Surrogate-model predictions

Crystal; Method; Work of separation [J/m²]
Au(100) [Fm-3m] deposited on PdSi(101) [Pnma]; ML-r²SCAN+rVV10; 2.49